Properties predicted by machine learning for known or invented materials (not calculations).

a cubic V3Ge (100)/cubic Y2O3 (110) stack was studied in ML-r2SCAN+rVV10 with HSE06 band edges (remark: this method failed a lab check), where its E_c − E_F at the interface equals 1.32 eV.
Within ML-HSE06 + SOC, In0.75Al0.25As0.1875P0.8125/In0.1875Al0.75Ga0.0625As0.8125Sb0.1875 on InP(110) (remark: this method failed a lab check) is found to have a conduction band discontinuity ΔE_c (positive if higher in In0.1875Al0.75Ga0.0625As0.8125Sb0.1875) of 0.39 eV.
A neutral vacancy on the U sublattice (VU) in U5Si2Bi (I4/mcm) (U-rich limit) was studied in ML-DFT (r2SCAN), where its ΔE_f equals 1.32 eV.
β-(AlxGa1−x)2O3 (x = 0.25)/β-Al1.25In0.25Ga0.5O3 on a (001) β-Al0.25Ga1.75O3 substrate was studied in an ML model of a dielectric-dependent hybrid + SOC (remark: this method failed a lab check), where its valence band discontinuity ΔE_v (positive if higher in β-Al0.5Ga1.5O3) equals 0.22 eV.
NiAl(110) on ZnAl2O4(001) (spinel structure) was studied in ML-r2SCAN+rVV10 (remark: this method failed a lab check), where its work of separation W_sep equals 0.91 J/m2.
Within ML-hybrid DFT (HSE06), Ca3EuAlO6 (R-3c) is found to have a predicted band gap of 3.38 eV.
Within ML-HSE06 + SOC, InxGa1−xSb (x = 0.3125)/In0.375Al0.625As0.5625Sb0.4375 on a (001) In0.125Al0.875Sb substrate (remark: this method failed a lab check) is found to have a conduction band discontinuity ΔE_c (positive if higher in In0.375Al0.625As0.5625Sb0.4375) of 0.21 eV.
Within ML-hybrid DFT (HSE06), a-(SiO2)0.757(Al2O3)0.13(TiO2)0.113 (remark: a learned potential made the glass) is found to have a predicted band gap E_g including band-tail states of 4.62 eV.